None of the values below was calculated or measured; each is a machine-learned estimate of what the named method would yield. Some random noise has been added.

Question: For an interface holding an amount of Cl equivalent to 2.43 ML between Bi (0001) and RuB₂ (110) (remark: this method has passed no lab check, and failed one on pairs that react), what is the relaxed separation work (lower of the values for leaving the impurity on the film or on the substrate) in estimated r²SCAN+rVV10? Answer: 1.1 J/m2.
Note on substitutional C at the boundary between Ge (110) and a film of Ti (remark: an idealized interface): best-site segregation energy with estimated DFT-r2SCAN is -1.7 eV.
When N at a site normally held by Si where V₂B₃ meets Si (001) (remark: an idealized interface) is treated with estimated DFT-r2SCAN, the minimum segregation energy (interface minus semiconductor interior, at the most favourable site) is -3.2 eV.
With the estimated DFT-HSE06 functional, the total binding energy (fully separated minus clustered, neutral charge states throughout) for a complex of one vacancy and two Ge and two B on adjoining lattice sites in diamond cubic silicon (No. 227) works out to about 2.7 eV.
Estimated relaxed adhesion energy (work per area to split the interface, minimized over which surface keeps the impurity) for the AgMg (110)/CoSi₂ (111) interface after the addition of 8.2 atoms of H per square nanometre (remark: not checked against measurements) (estimated DFT-r2SCAN): 0.83 J/m2.
The table lists the estimated DFT-r2SCAN impurity-modified work of separation for Rh (111) in contact with MgF₂ (101) across an interface containing H at a coverage of 0.65 ML (remark: not checked against measurements) as 0.1 J/m2.
